Machine-learning estimates, not calculations

According to surrogate DFT-HSE06, the chlorine interstitial adjacent to the fluorine interstitial in α-quartz GeO₂ has a binding energy (positive if they attract) (Fermi level at the host's own trapped hole's level) of -0.03 eV.

According to ML-DFT-HSE06, W on Hf's site next to interstitial K in monoclinic HfO2 [P21/c] has a binding energy (positive if they attract) (between neutral defects) of 1.23 eV.